Estimates, from a fitted model

Columns: ML-estimated Debye temperature [K]; ML-estimated polycrystalline Young's modulus [gigapascals]; ML-estimated mean atomic volume [Å³]; ML-estimated bulk modulus [GPa]
NiNbRu: 408 287 14.02 250
Dy<sub>0.03</sub>Ce<sub>0.97</sub>: 135 31.4 32.9 20.6
PrAgIr<sub>4</sub>: 236 188 17.53 200
Ti<sub>1.69</sub>Zr<sub>3.31</sub>Sn<sub>3</sub>: 318 160 21.2 108
Co₄NdSi₁₂ (cobalt neodymium silicide): 589 235 14.02 145
ZrAsSe: 346 143 20.0 104
PbTa<sub>3</sub>Ru<sub>4</sub>S<sub>12</sub>: 262 84 18.81 69
YSnTe: 244 88 27.8 59
YbAgB<sub>4</sub> (F-43m): 499 244 10.74 167
In2Mo5P: 323 213 16.28 184
CaCu<sub>2</sub>As<sub>2</sub>: 281 83 17.78 74
Al3SbP2: 408 104 23.0 78
ZrPCo<sub>3</sub>: 407 253 12.55 188
ZrNbVSb3: 302 145 21.0 105
Zr3Ga: 325 137 20.8 100
Na<sub>4</sub>Cr<sub>3</sub>NiSbO<sub>10</sub>: 543 170 10.70 133